These calculated values have been blurred a little, so none is exact.

Within the approximate r2SCAN (VASP, relaxed) approximation, the segregation energy relative to the bulk for the S-doped a-Ti0.33(Si,Ge)0.67/Si0.5Ge0.5 contact (sample 4, dopant on Ge site 3 in plane 3, with 3 Ge and 1 Si neighbors) takes the value -0.87 eV.
The approximate r2SCAN with HSE06 band edges data give the Schottky barrier height for electrons for Zr3Si2 on Si(001), with segregated Ag (remark: this method failed its lab check) as about 0.29 eV.
The Schottky barrier height for electrons that approximate r2SCAN with HSE06 band edges assigns to RuGa on 6H-SiC(0001) (remark: this method failed its lab check) is about 0.5 eV.
For reference, the approximate r2SCAN+rVV10 with HSE06 band edges ΔE_c (AlInAs2 relative to Ba3In2O6) for P-4m2 AlInAs2(001) [zincblende (100)] on I4/mmm Ba3In2O6(001) is about 1.5 eV.
Evaluating the binding energy of the complex ((C_O–N_O)⁴⁺ from C_O⁴⁺ + N_O⁰, energy cost of separating the pair) for a C–N defect pair (C_O–N_O) in beta-gallium oxide (remark: C_O–N_O(+4) may not be converged; the host may rearrange around C_O–N_O(+4)) with approximate PBE0 gives 1.18 eV.
When Pnma YScO3 (110) grown on P63/mmc BaNiO3 (10-10) is treated with approximate r2SCAN+rVV10 with HSE06 band edges, the ΔE_c (YScO3 relative to BaNiO3) is about 3.7 eV.
The approximate hybrid DFT (HSE06) result for the binding energy of the complex (neutral pair from neutral constituents, energy cost of separating the pair) of a N–Ti defect pair (N_O–Ti_Hf) in monoclinic hafnium oxide (P21/c) is about 0.2 eV.
